ML-r2SCAN predicts that Cl₇Ga₂OSb [#11] has a highest polar longitudinal optical phonon frequency of 765 cm⁻¹. ML-r2SCAN+rVV10 and r2SCAN predicts that FeLi₂S₅Y₂ [#156] has a highest polar longitudinal optical phonon frequency of 440 cm⁻¹. ML-r2SCAN and r2SCAN+rVV10 predicts that MnC3N3H4Cl [P-1] has a highest polar longitudinal optical phonon frequency of 3404 cm⁻¹. ML-r2SCAN+U and HSE06 predicts that F₅K₂OTm [#164] has a highest polar longitudinal optical phonon frequency of 924 cm⁻¹. ML-r2SCAN gives Al₂F₁₂K₃Li₂Na [#12] a highest polar longitudinal optical phonon frequency of 721 cm⁻¹. ML-r2SCAN and PBEsol gives Gd4Al4O11 [Pm] a highest polar longitudinal optical phonon frequency of 758 cm⁻¹. ML-r2SCAN and HSE06 gives AgCdF₁₄LuZr₂ [#8] a highest polar longitudinal optical phonon frequency of 640 cm⁻¹. ML-r2SCAN predicts that O₅Sc₂Sn₂ [#14] has a highest polar longitudinal optical phonon frequency of 726 cm⁻¹.